Surrogate-model predictions for materials that may not exist.

a-B30.4Al9.6O60 was studied in ML-r2SCAN with HSE06's shift (remark: a learned potential made the glass; this method failed a lab check), where its estimated Tauc gap equals 7.4 eV.
Within ML-r2SCAN, the (110) face of LiS2 (Pa-3, No. 205) (from the bulk band edges) is found to have an ionization potential (IP) of 5.7 eV.
AlPt2MgSr2 (Ibam, No. 72) was studied in ML-PBEsol, where its formation energy from the elements equals -0.8 eV atom⁻¹.
Within ML-r2SCAN, Hf2Pd2Cu (P4mm) is found to have a bulk elastic modulus of 163 GPa.
cubic V (110) grown on hexagonal AlN (11-20), fit 2 was studied in ML-r2SCAN+rVV10 (remark: this method failed a lab check), where its work of separation W_sep equals 3.1 J/m².
Within ML-PBEsol+U, VNdO3 (P21/c, No. 14) is found to have a static ε_r of 21.
A Te-on-Cu antisite defect (Te_Cu) in AlCdHgCuTe4 (I-4, No. 82) was studied in ML-r2SCAN with HSE06 band edges (remark: further charges may be stable), where its ε(1+/0) − E_v equals 0.7 eV.
amorphous Sb43Ge19Se30S8 was studied in ML-r2SCAN+rVV10 (remark: a learned potential made the glass), where its Young modulus equals 27 GPa.
Within ML-r2SCAN+rVV10, a neutral Se vacancy (V_Se) in HfZnTl2Se4 (C2/c, No. 15) (under selenium-rich conditions) is found to have a formation energy of 2.9 eV.
Within ML-r2SCAN+U, Tl2MnF8 (C2/m, No. 12) is found to have a valence-band hole effective mass of 4 mₑ.
Within ML-r2SCAN, a neutral Ta vacancy (V_Ta) in TaTiN3 (Pnma, No. 62) (under tantalum-rich conditions) is found to have a formation energy of 7.5 eV.
Within ML-r2SCAN, the amorphous SiO2/HfO2 interface modified by an oxide layer of 50 at.% Rb and 50 at.% Tb on a cation basis (remark: a learned potential made the glass; this method failed a lab check; the HfO2 is largely crystalline) is found to have a threshold-voltage change (ΔV_TH) of -1.21 V.
Within ML-HSE06, TaFeBa3O7 (I4mm, No. 107) is found to have an estimated band gap E_g of 2.8 eV.
GaN covered by a-Pb0.5Lu0.5O1.07N0.12 was studied in ML-r2SCAN with hybrid band edges (remark: a learned potential made the glass; this method failed a lab check), where its conduction-band offset ΔE_c (barrier for electrons) equals 0.2 eV.
monolayer ZrS2 on Td-MoTe2 was studied in ML-r2SCAN+rVV10, where its work of adhesion W_adh for rigid separation equals 0.3 J/m².
Within ML-r2SCAN, ordered CaGa1.5Al0.5 (Fmmm, No. 69) is found to have an intraband plasma frequency of 4.1 eV.
Within ML-HSE06, K2OHCl (P21/m, No. 11) is found to have an electronic contribution to the dielectric constant of 2.2.
Within ML-r2SCAN+D3, a-AsTeS (atomic ratio As:Te:S = 21:68:11) (remark: a learned potential made the glass) is found to have an estimated band gap excluding tail states of 1.0 eV.
Within ML-r2SCAN+rVV10, the (100) surface of Cs4MgHgBr8 (Pnma) (from the bulk band edges) is found to have an ionization potential (IP) of 5.9 eV.
a-Y–Si–Al–O–N (15.5 at.% Y, 13.8 at.% Si, 12.6 at.% Al, 34.9 at.% O and 23.2 at.% N) was studied in ML-r2SCAN+rVV10 (remark: a learned potential made the glass), where its mass density equals 3.9 g/cm^3.
1L-MoSe2 supported on TaSe2 was studied in ML-r2SCAN+rVV10 with HSE06 band edges (remark: this method failed a lab check), where its φ_Bn equals 1.6 eV.
bilayer Bi2CuAs4 was studied in ML-r2SCAN+rVV10 (remark: this method failed a lab check), where its ideal work of separation equals 0.39 J/m².
The (10-110) face of Al6Hf7 (R-3m, No. 166) was studied in ML-r2SCAN, where its specific surface energy equals 2.0 J/m².
Within ML-r2SCAN, the Ti3Si–a-ZrO2 interface (remark: a learned potential made the glass) is found to have a work of adhesion W_ad for rigid separation of 3.9 J/m².
Within ML-r2SCAN+rVV10, Sr8In3 (P-1) is found to have a bulk elastic modulus of 21 GPa.
La4SbO4Br (P-1, No. 2) was studied in ML-r2SCAN, where its ε_∞ (r2SCAN) equals 6.6.
Within ML-r2SCAN, the V3Au–a-HfO2 interface (remark: a learned potential made the glass; this method failed a lab check) is found to have an EWF of 3.9 eV.
Ga6Te4SeS4 (P21/m, No. 11) was studied in ML-r2SCAN+rVV10 (remark: without LO-TO splitting), where its highest-frequency Γ mode without LO–TO splitting equals 390 1/cm.
Mn4CrC3 (Cmcm, No. 63) was studied in ML-r2SCAN, where its estimated band gap E_g equals 0.0 eV.
Within ML-HSE06, Ge-site vanadium in CuGePS (R3m, No. 160) (remark: further charges may be stable) is found to have an ε(0/1-) − E_v of 0.2 eV.
Sr2Pa2O5Se2 (I4/mmm) was studied in ML-HSE06, where its formation energy from the elements equals -3.2 eV atom⁻¹.
Within ML-r2SCAN+rVV10, monolayer SnSe on Ir(110) is found to have a work of adhesion W_adh for rigid separation of 3.8 J/m².